Estimates, from a fitted model

# ML-estimated volume per atom [Å³/atom]
intermetallic HfCaPb 26.2
Sn$_{10}$H$_4$SBr$_2$O$_2$ (P$\bar{1}$, no. 2) 22.8
sodium iron tungsten oxide Na$_2$Fe$_2$W$_5$O$_{19}$ 12.92
SbCu$_2$S 18.26
Gd$_2$Zn$_2$GeO$_7$ 12.74
Cs$_3$BaI$_4$NO$_3$ 35.8
Na$_6$Li$_3$P$_2$H$_{15}$O 11.43
strontium scandium bismuth oxide Sr$_2$Sc$_3$BiO$_8$ 13.44
Na$_2$HfSi$_2$H$_2$O$_8$ 11.93
Ag2GaP2 18.26
intermetallic YNi$_{2.7}$Fe$_{0.3}$Al$_9$ 15.96
AgHg$_2$ClO$_5$ 16.08
Cu$_4$Ge$_4$Sb$_5$ 22.8
FeH$_{12}$C$_6$N$_3$O$_{12}$ 10.15
NiTeMoO$_6$ 12.79
InAg$_2$I$_4$O$_4$F$_9$ 16.68
B$_8$Te$_2$H$_{27}$RhC$_6$S 10.70
Ag$_2$As$_3$S$_9$ 22.3
Pr$_3$TaSe$_3$O$_4$ 18.95
gadolinium tantalum germanide GdTaGe 21.1
Cs$_4$TiH$_{10}$F$_6$ 16.25
intermetallic Mn$_2$Cr 12.20
Er2Mn17 (C2/m) 14.13
Rb2Ni2(SO4)3 13.46